Estimates for ideal, clean interfaces

Fm-3m Co2MnGa(100) on Fm-3m Co2FeGa(100); ML-estimated r2SCAN+rVV10; work of separation (WoS) 5.69 J/m2
Hf(0001) grown on CoSi<sub>2</sub>(110); ML-estimated r2SCAN+rVV10; work of separation (WoS) 4.44 J/m2
ZrRu(100) grown on Mo<sub>3</sub>Ge(110); ML-estimated r2SCAN+rVV10; work of separation (WoS) 5.27 J/m2
Co<sub>2</sub>Si(100) grown on TaO<sub>2</sub>(110); ML-estimated r2SCAN+rVV10; work of separation (WoS) 2.41 J/m2